Estimates, from a fitted model

Each compound, then its ML-estimated energy of formation [eV per atom]
SrGeH6 -0.08
La2CoN3 -1.17
NiH6C3N24 0.41
CaMg(GeO3)2 -2.60
TiHg2O4 -1.66
BaTc2O8 -1.88
Ce5B6 -0.53
SmO2 [C2/m, #12] -3.27